Estimated by a model fitted to DFT

ML-hybrid DFT (HSE06) run on SiC (P63mc), S migration by the vacancy mechanism, 4H, on C's site, paired with a vacancy of C, charge +2 finished: migration barrier = 4.59 eV